Surrogate-model predictions for possibly hypothetical materials (not simulated directly)

CaAg6Sn2 (R-3m) by ML-r²SCAN+rVV10 => reflectivity for light of wavelength 650 nm 65.3 %
ScNiSb2 (P63/mmc, #194) by ML-r2SCAN => reflectivity for light of wavelength 650 nm 51.2 %
Li8NiPd3Si4 (Pm, #6) by ML-r2SCAN => reflectivity for light of wavelength 650 nm 64.6 %
PtCuGa2 (P21/m) by ML-r2SCAN => reflectivity for light of wavelength 650 nm 64.0 %
ScCu2 (P6/mmm, #191) by ML-r2SCAN => reflectivity for light of wavelength 650 nm 71.4 %
DyPtHf (Pnma, #62) by ML-r2SCAN => reflectivity for light of wavelength 650 nm 49.7 %
Nb8CuNiMo4Ru6 (P-1, #2) by ML-r2SCAN => reflectivity for light of wavelength 650 nm 63.3 %
TiAuIn2 (P4/mmm, #123) by ML-r2SCAN => reflectivity for light of wavelength 650 nm 51.7 %
Rb3V12Ag9Pd4F48 (Pm) by ML-r2SCAN => reflectivity for light of wavelength 650 nm 8.3 %
Ba4YTi3O12 (Im-3m) by ML-r2SCAN => reflectivity for light of wavelength 650 nm 11.0 %
Sc2Ti3Co6GeMo4 (Pm, #6) by ML-r2SCAN => reflectivity for light of wavelength 650 nm 58.4 %
Sr10Sc15Ti18Co12Ni3Ge2 (P2/m) by ML-r2SCAN => reflectivity for light of wavelength 650 nm 50.3 %
Al3Zn3FeCu18 (P-62m, #189) by ML-r2SCAN => reflectivity for light of wavelength 650 nm 74.6 %
Y5As4Te (C2/m, #12) by ML-r²SCAN+rVV10 => reflectivity for light of wavelength 650 nm 33.2 %
Ni2SnSb (P-6m2) by ML-r2SCAN => reflectivity for light of wavelength 650 nm 56.8 %
AlZnGa3Au (Pmna, #53) by ML-r2SCAN => reflectivity for light of wavelength 650 nm 75.2 %